Machine-learning estimates, not calculations

With estimated r2SCAN+rVV10, we obtain for a TaN(11-20) [P-62m]/TaNi$_2$(001) stack a work of separation W$_{sep}$ of 3 J/m^2.
Calculations on a Ni$_3$P(100)/BaAg$_2$(112) stack with estimated r2SCAN+rVV10 yield a work of separation W$_{sep}$ of 2.1 J/m^2.
With estimated r2SCAN+rVV10, we obtain for Fddd Sc2Se3(001) on Fddd Sc2S3(001) a work of separation W$_{sep}$ of 1.4 J/m^2.
Calculations on P63/mmc MoS2(0001) on I41/amd ScVO4(101) with estimated r2SCAN+rVV10 yield a work of separation W$_{sep}$ of 0.4 J/m^2.
Calculations on the interface between Pt(001) and cuprite-structured Cu$_2$O(111) with estimated r2SCAN+rVV10 (remark: this method failed a lab check: a work of adhesion's change between two substrates) yield a work of separation W$_{sep}$ of 2.5 J/m^2.
Calculations on a rhombohedral MoS$_2$(0001)/TlInS$_2$(0001) stack with estimated r2SCAN+rVV10 yield a work of separation W$_{sep}$ of 0.2 J/m^2.
With estimated r2SCAN+rVV10, we obtain for a Nb$_3$Au(100)/BeSe(100) stack (remark: this method failed a lab check: work of separation) a work of separation W$_{sep}$ of 2.4 J/m^2.
With estimated r2SCAN+rVV10, we obtain for the interface between Ba(110) and tugarinovite-structured WO$_2$(111) (remark: this method has passed no lab check, and failed one on pairs that react) a work of separation W$_{sep}$ of 1.6 J/m^2.
With estimated r2SCAN+rVV10, we obtain for a Rh(110)/TiRu(111) stack a work of separation W$_{sep}$ of 5.8 J/m^2.
With estimated r2SCAN+rVV10, we obtain for I-4 ZnGa2Se4(001) on P4/nmm WO3(001) a work of separation W$_{sep}$ of 0.7 J/m^2.
Calculations on P4/mmm FePt(001) on Imm2 Cu2SnTe3(101) with estimated r2SCAN+rVV10 yield a work of separation W$_{sep}$ of 2.6 J/m^2.
Calculations on Pm-3m AuZn(100) on Cmcm ZrSi(111) with estimated r2SCAN+rVV10 yield a work of separation W$_{sep}$ of 2.4 J/m^2.
Calculations on a Ru(10-10)/Ni$_3$N(10-11) stack with estimated r2SCAN+rVV10 yield a work of separation W$_{sep}$ of 5.1 J/m^2.
With estimated r2SCAN+rVV10, we obtain for a HfGe$_2$(010)/CuS(0001) stack a work of separation W$_{sep}$ of 2.3 J/m^2.
With estimated r2SCAN+rVV10, we obtain for Fm-3m LaMg3(100) on P-3m1 Ge2Sb2Te5(0001) (remark: this method failed a lab check: work of separation) a work of separation W$_{sep}$ of 1.9 J/m^2.
Calculations on Fm-3m K2SnCl6(111) on P21/m V2O5(001) with estimated r2SCAN+rVV10 yield a work of separation W$_{sep}$ of 0.2 J/m^2.